This document contains no calculations or measurements, only machine-learned estimates of what each named method would give. Some random noise has been added.

The table lists the ML-estimated DFT-r2SCAN interface segregation energy (referenced to the dopant inside the semiconductor, negative if the best interface site attracts it) for the nitrogen interstitial where YNi meets Si(100) (remark: an idealized interface) as -2.72 eV.
What does ML-estimated DFT-r2SCAN give for the segregation energy (best interface site versus semiconductor bulk, negative values favour pile-up) of carbon on a host lattice site at the interface between WGe2 and Si(111) (remark: an idealized interface)? about -0.6 eV.
Here the solute segregation energy (energy with the dopant at its preferred interface site less that with it in the semiconductor) for an interface between ZrSi and Ge(111) containing a single iron interstitial (remark: an idealized interface) is given by ML-estimated DFT-r2SCAN as -3.02 eV.
Evaluating the segregation energy for an interstitial iron atom at the junction of Sn (white tin) and Ge(111) (remark: an idealized interface) with ML-estimated DFT-r2SCAN gives about -2.88 eV.
Within the ML-estimated DFT-r2SCAN approximation, the segregation energy (energy change on moving the dopant from inside the semiconductor to its most stable interface site) for an extra vanadium atom between lattice sites at the Si(100) face beneath a layer of HfSn (relaxed from COD 2310242) (remark: an idealized interface) takes the value -2.8 eV.
Density functional theory with ML-estimated DFT-r2SCAN puts the minimum segregation energy (interface minus semiconductor interior, at the most favourable site) for an interstitial palladium atom at the interface between YH2 (relaxed from COD 9009050) and Si(100) (remark: an idealized interface) at about -1.3 eV.
In this work, the interface segregation energy (lowest-energy interface site minus semiconductor bulk site) for substitutional selenium placed at the V3Pt-on-Si(111) interface (remark: an idealized interface) at the ML-estimated DFT-r2SCAN level is -1.3 eV.
Using ML-estimated DFT-r2SCAN, we find that the minimum segregation energy (interface minus semiconductor interior, at the most favourable site) for a single niobium interstitial at the boundary between SiGe(100) and a film of AuCu3 (remark: an idealized interface) is about -1.17 eV.
What does ML-estimated DFT-r2SCAN give for the interface segregation energy of a single tantalum interstitial at the buried interface of a-ZrO1.71N0.19-covered SiGe3(001) (remark: an idealized interface; a learned potential made the glass)? -2.8 eV.
As for the S_Si substitutional defect located at the Si(111)/AgZn boundary (remark: an idealized interface), the bulk-to-interface transfer energy (dopant energy at the best interface site minus that in the semiconductor) with ML-estimated DFT-r2SCAN comes out at -2.2 eV.
Estimated segregation energy (minimum dopant energy over interface sites minus its energy within the semiconductor) for the VSi2/Ge(110) interface with interstitial vanadium (remark: an idealized interface) (ML-estimated DFT-r2SCAN): about -3.5 eV.
According to ML-estimated DFT-r2SCAN, the solute segregation energy (energy with the dopant at its preferred interface site less that with it in the semiconductor) for the Zr_i defect at the junction of a-Ho0.7Si0.3O1.41N0.16 and Ge(100) (remark: an idealized interface; a learned potential made the glass) equals -5.1 eV.
Our ML-estimated DFT-r2SCAN estimate of the interface segregation energy (lowest-energy interface site minus semiconductor bulk site) for substitutional aluminum located at the Ge(100)/Ir (fcc) boundary (remark: an idealized interface) is about -0.9 eV.
System: one ruthenium atom in an interstitial position at the buried interface of Tl-covered SiGe(110) (remark: an idealized interface); functional: ML-estimated DFT-r2SCAN; segregation energy (minimum dopant energy over interface sites minus its energy within the semiconductor): -1.29 eV.
When the Gd3Si5/Ge(111) interface with a single hydrogen interstitial (remark: an idealized interface) is treated with ML-estimated DFT-r2SCAN, the segregation energy (dopant energy at the best interface site minus that inside the semiconductor) is -1.7 eV.
